Surrogate-model predictions for materials that may not exist (not simulated directly):

monoclinic Y4Al3GaS4 in P2_1/c, No. 14 by ML-r2SCAN+rVV10 => G 51 GPa
monoclinic Y2Nb3CoCuGe6 in Pm, No. 6 by ML-DFT (r2SCAN) => G 73 GPa
trigonal BiAuTe2 in P31m, No. 157 by ML-DFT (r2SCAN) => G 12.0 GPa
triclinic Fe3W2SCl3O12 in P-1, No. 2 by ML-r2SCAN+U => G 20.0 GPa
hexagonal Y27SiB53 in P-6m2, No. 187 by ML-DFT (r2SCAN) => G 139 GPa
tetragonal YMnGa3Ge in I4mm, No. 107 by ML-DFT (r2SCAN) => G 43.6 GPa
rhombohedral Ba2Mg6AuAl in R-3m, No. 166 by ML-DFT (r2SCAN) => G 20.2 GPa
Ni4PtTeAs in P4/mmm by ML-DFT (r2SCAN) => G 45.1 GPa
triclinic MgCa15Np16O48 in P1, No. 1 by ML-r2SCAN+U => G 58 GPa
triclinic La4Ac2CuW2O13Cl5 in P-1, No. 2 by ML-r2SCAN+rVV10 => G 43.0 GPa
hexagonal Ba5Zr3S12 in P-62m, No. 189 by ML-DFT (r2SCAN) => G 23.8 GPa
orthorhombic Rb2Se2S in Pmc2_1, No. 26 by ML-DFT (r2SCAN) => G 8.6 GPa